Estimates for ideal, clean interfaces

P63/mmc C(0001) on I-42d SiO2(110) by estimated r2SCAN+rVV10 (remark: this method failed a lab check: work of separation) → work of separation per unit area 0.25 J/m^2
Im-3m W(111) on P4/nmm BiOI(001) by estimated r2SCAN+rVV10 (remark: this method failed a lab check: work of separation) → work of separation per unit area 0.86 J/m^2
P4/mbm Hf$_3$Si$_2$ (110) grown on Cmcm Fe$_3$Al$_2$Si$_4$ (010) by estimated r2SCAN+rVV10 → work of separation per unit area 4.65 J/m^2
Fm$\bar{3}$m TiN (100) grown on Fm$\bar{3}$m Rh (111) by estimated r2SCAN+rVV10 → work of separation per unit area 2.9 J/m^2
R$\bar{3}$m Ti$_5$Al$_2$C$_3$ (0001) grown on Pm$\bar{3}$m ScPd$_3$ (110) by estimated r2SCAN+rVV10 → work of separation per unit area 4.34 J/m^2
P6/mmm ScB$_2$ (0001) grown on Fd$\bar{3}$m SrPd$_2$ (100) by estimated r2SCAN+rVV10 → work of separation per unit area 3.49 J/m^2
Fm$\bar{3}$m Pd (100) grown on Fm$\bar{3}$m Pt (100) by estimated r2SCAN+rVV10 → work of separation per unit area 4.62 J/m^2
Au(001) on PdSi(011) (MnP structure) by estimated r2SCAN+rVV10 (remark: this method has passed no lab check, and failed one on pairs that react) → interface separation energy 2.53 J/m^2
P6$_3$/mmc Ti$_2$InN (0001) grown on P2$_1$/c ZnAs$_2$ (010) by estimated r2SCAN+rVV10 (remark: this method failed a lab check: work of separation) → work of separation per unit area 2.91 J/m^2
Pnma NaMgF$_3$ (001) grown on P$\bar{4}$m2 CdZnTe$_2$ (100) [zincblende (110)] by estimated r2SCAN+rVV10 → work of separation per unit area 0.29 J/m^2
Cmcm SrSn(010) on P4/mmm K2PdCl4(100) by estimated r2SCAN+rVV10 (remark: this method failed a lab check: work of separation) → work of separation per unit area 0.86 J/m^2
Al (111) coating on B-terminated ReB$_2$ (0001) by estimated r2SCAN+rVV10 (remark: this method has passed no lab check, and failed one on pairs that react) → interface separation energy 1.96 J/m^2
P2$_1$2$_1$2$_1$ ZnO$_2$H$_2$ (101) grown on P3$_1$21 BeF$_2$ (10$\bar{1}$0) by estimated r2SCAN+rVV10 → work of separation per unit area 1.32 J/m^2
Pm-3m LaCd(100) on Pnma TiB(001) by estimated r2SCAN+rVV10 → work of separation per unit area 2.67 J/m^2
P2$_1$/m TaSe$_3$ (001) grown on Fm$\bar{3}$m ThO$_2$ (110) by estimated r2SCAN+rVV10 (remark: this method failed a lab check: work of separation) → work of separation per unit area 0.63 J/m^2
Be (0001) coating on ReB$_2$ (10$\bar{1}$0) by estimated r2SCAN+rVV10 (remark: this method has passed no lab check, and failed one on pairs that react) → interface separation energy 4.41 J/m^2